Machine-learning estimates, not calculations

wurtzite aluminum nitride, Mg_Al–Cl_N complex
functional: ML-estimated HSE06
remark: shallow levels aren't counted
acceptor ionization energy (0/-): 5.3 eV

monoclinic HfO2 (P21/c), Li on Hf's site next to Sn on Hf's site
functional: surrogate HSE06
remark: shallow levels aren't counted
charge-state transition level (+/0) referenced to the VBM: 0.66 eV

wurtzite zinc oxide, Sn_Zn–Ga_Zn complex
functional: ML-estimated HSE06
remark: shallow levels aren't counted
charge-state transition level (2+/+) referenced to the VBM: 2.09 eV

sapphire (alumina), Si_Al–S_O complex
functional: surrogate HSE06
remark: shallow levels aren't counted
charge-state transition level (3+/+) referenced to the VBM: 1.15 eV